amorphous Co0.76Si0.14B0.1; ML-r²SCAN (remark: a learned potential made the glass; the modulus is about 15% above a fully relaxed glass's); Young's modulus 171 GPa
orthorhombic Ca2LaTm2InGa3 (Imma); ML-r²SCAN; plasma frequency 2.19 eV